Surrogate-model predictions

## Fm-3m Rh2P(111) on I-42d CuGaSe2(101)
surrogate r²SCAN+rVV10 results
remark: this method failed a lab check: work of separation
work of separation per unit area: 1.29 J/m2

## cubic HfC(100)/orthorhombic Pt2Ge3(201) stack
surrogate r²SCAN+rVV10 results
work of separation per unit area: 2.31 J/m2

## WC-type MoP(10-10)/CsCl-type NdCd(111) stack
surrogate r²SCAN+rVV10 results
work of separation per unit area: 2.52 J/m2

## α-Mg3Sb2(10-11)/rhombohedral RbLuS2(0001) stack
surrogate r²SCAN+rVV10 results
work of separation per unit area: 0.24 J/m2

## I41/amd YSi2(103) on Ibam SiS2(110)
surrogate r²SCAN+rVV10 results
remark: this method failed a lab check: work of separation
work of separation per unit area: 0.25 J/m2

## tetragonal Pt3Ge(112)/tetragonal Zr3Si(110) stack
surrogate r²SCAN+rVV10 results
work of separation per unit area: 5.14 J/m2

## cubic CoSi(110)/cubic YH2(110) stack
surrogate r²SCAN+rVV10 results
work of separation per unit area: 1.93 J/m2

## Pd(111) on In2O3(01−12) (corundum structure)
surrogate r²SCAN+rVV10 results
remark: this method failed a lab check: a work of adhesion's change between two substrates
interface separation energy: 1.8 J/m2

## tetragonal YB4(100)/rhombohedral Bi2Se3(0001) stack
surrogate r²SCAN+rVV10 results
remark: this method failed a lab check: work of separation
work of separation per unit area: 1.78 J/m2

## tetragonal MnAl(001)/spinel MgSc2S4(100) stack
surrogate r²SCAN+rVV10 results
remark: this method failed a lab check: work of separation
work of separation per unit area: 1.52 J/m2

## fcc Cu(110)/cubic Nb3Sn(110) stack
surrogate r²SCAN+rVV10 results
work of separation per unit area: 4 J/m2

## fcc Cu(100)/trigonal SrMg2N2(10-11) stack
surrogate r²SCAN+rVV10 results
remark: this method failed a lab check: work of separation
work of separation per unit area: 1.25 J/m2

## Pm-3m RbAu(110) on Fm-3m Ar(110)
surrogate r²SCAN+rVV10 results
work of separation per unit area: 0.13 J/m2

## rhombohedral HgIn(01-12)/Heusler Co2MnSn(111) stack
surrogate r²SCAN+rVV10 results
work of separation per unit area: 2.65 J/m2

## cubic PtSn2(110)/rhombohedral CaGa2As2(10-14) stack
surrogate r²SCAN+rVV10 results
remark: this method failed a lab check: work of separation
work of separation per unit area: 0.87 J/m2

## cubic ScSb(100)/tetragonal CaO2(001) stack
surrogate r²SCAN+rVV10 results
remark: this method failed a lab check: work of separation
work of separation per unit area: 1.53 J/m2

## rock-salt LaBi(100)/fluorite ThO2(111) stack
surrogate r²SCAN+rVV10 results
remark: this method failed a lab check: work of separation
work of separation per unit area: 0.75 J/m2

## P-3m1 Mg3Nb6O11(0001) on C2/c GdNbO4(110)
surrogate r²SCAN+rVV10 results
work of separation per unit area: 2 J/m2

## hexagonal Dy(0001)/orthorhombic Mo2C(010) stack
surrogate r²SCAN+rVV10 results
work of separation per unit area: 3.97 J/m2

## cubic BaSnO3(110)/tetragonal NdOBr(001) stack
surrogate r²SCAN+rVV10 results
work of separation per unit area: 0.72 J/m2

## hexagonal Hf(0001)/cubic CsBr(110) stack
surrogate r²SCAN+rVV10 results
remark: this method failed a lab check: work of separation
work of separation per unit area: 0.59 J/m2

## Ba(110) on top of VB(101) (CrB type)
surrogate r²SCAN+rVV10 results
remark: this method has passed no lab check, and failed one on pairs that react
interface separation energy: 2.1 J/m2

## P63/mmc NiAs(10-10) on Fd-3m Ge(111)
surrogate r²SCAN+rVV10 results
remark: this method failed a lab check: work of separation
work of separation per unit area: 1.51 J/m2

## fcc Pd(100)/cubic V3Sb(100) stack
surrogate r²SCAN+rVV10 results
work of separation per unit area: 4.41 J/m2